# Predictions of a model fitted to DFT for possibly hypothetical materials

ML-DFT (r2SCAN) run on HfMo2 on Ga2AsP(001) finished: energy per unit interface area = 0.28 J m-2
ML-DFT (r2SCAN) run on Pd2B on AlN(10-10) finished: energy per unit interface area = 1.82 J m-2